# A fitted model's guesses for known or invented materials (not simulated directly)

β-AlGaO3/β-Al1.5Ga0.5O3 heterojunction (substrate: β-Al0.5In0.5GaO3(001)) / an ML model of a dielectric-dependent hybrid + SOC (remark: this method failed a lab check) / conduction band step from the first layer to the second layer 0.4 eV
KNbO3/AgTaO3 heterojunction (substrate: LaAl0.75Ga0.25O3(001)) / an ML model of a dielectric-dependent hybrid + SOC (remark: this method failed a lab check) / conduction band step from the first layer to the second layer 0.9 eV